Estimated by a model fitted to DFT

Crystal & Method & Work of separation W$_{sep}$ [J/m^2] \\
\hline
fcc Au(111) deposited on tetragonal MoO$_2$(001) & ML-estimated r2SCAN+rVV10 & 1.45 \\
WC-type MoP(10$\bar{1}$1) deposited on orthorhombic NbB(010) & ML-estimated r2SCAN+rVV10 & 4.4 \\